These calculated values have been blurred a little, so none is exact.

The short answer is that the approximate HSE06 with spin–orbit coupling E_seg relative to the bulk for Ga substituting for Si in plane 3 (site 1, 4 Si neighbors) at the a-Ti0.50Si0.50/Si interface, sample 11 is about -0.47 eV.
For Ga in place of Ge or Si at the interface of Si0.5Ge0.5 on Si(110) (0.6×10¹⁴ per cm²) (remark: the alloy is an ordered stand-in), the dopant segregation energy (interface minus Si bulk) expected from approximate r2SCAN is -0.2 eV.
The valence band offset Ev(In0.4375Ga0.5625As) − Ev(GaAs) that approximate HSE06 with spin–orbit coupling assigns to the interface of InGaAs (In content 43.75%) with GaAs, coherently strained to (001)-oriented GaAs is 0.4 eV.
This section concerns a Σ13(510) grain boundary in Mo with substitutional S at the loose site, whose GB segregation energy E_seg per defect in approximate r²SCAN (VASP, on a learned potential's structure, coarse mesh, grain ang: 14, relaxed ang: 10) is about -1.1 eV.
Property: pair binding energy (isolated defects minus complex) for Fermi level at the host's own trapped hole's level; system: the fluorine-scandium pair (F(O)–Sc(Ti)) in antiferrodistortive SrTiO3 (remark: sensitive to the host's soft mode; the perfect host can distort, which the reference lacks); approximate HSE06 value: -0.24 eV.
Approximate HSE06 with spin–orbit coupling puts the E_seg relative to the bulk for Ga for Si in plane 1 (site 1, with 2 Ge and 2 Si as neighbours) at a contact of amorphous Ti0.50(Si,Ge)0.50 on Si0.5Ge0.5, sample 13 at about -0.5 eV.
For a system consisting of nitrogen interstitial migration in fluorite-type NiSi2 (remark: The final single points moved r2SCAN's barrier by +0.14 eV, so it depends on the k-points, or on which electronic state a run finds), the approximate r2SCAN three-dimensional migration energy is about 0.05 eV.
The migration energy (Em) parallel to [0 1 0] that approximate HSE06 assigns to phosphorus interstitial migration in ordered crystalline InGaZnO4 (q=+5) (remark: In r2SCAN a form with the displaced host atom further from the guest, or the host further rearranged, lies up to 0.3 eV below the lowest compact form) is 2.51 eV.
Evaluating the pair binding energy (isolated defects minus complex) for EF = Ev + Eg/2 for the fluorine-phosphorus pair (F(O)–P(Si)) in sinoite (Si2N2O) with approximate HSE06 gives 1.16 eV.
We consider a MoS2/Cu2WS4 heterobilayer (remark: this method failed a lab check: barrier for holes), for which the approximate r²SCAN+rVV10 with HSE06 band edges valence band offset Ev(Cu2WS4) − Ev(MoS2) is about 0.11 eV.
For the valence band offset Ev(HfS3) − Ev(BN) for a BN/HfS3 heterobilayer (remark: this method failed a lab check: barrier for holes), the approximate r²SCAN+rVV10 with HSE06 band edges value is 0.20 eV.
